Surrogate-model predictions

estimated HSE06 run on 4H-SiC in P63mc, Ag on Si's site next to interstitial H finished: pair binding energy (Ag_Si[-2] + H_i[+1] ⇌ (Ag_Si-H_i)[-1], > 0 is attractive) = 2.35 eV
estimated HSE06 run on monoclinic HfO2 in P21/c, Lu on Hf's site next to Sn on Hf's site finished: pair binding energy (n-type limit, EF = Ec, > 0 is attractive) = -0.32 eV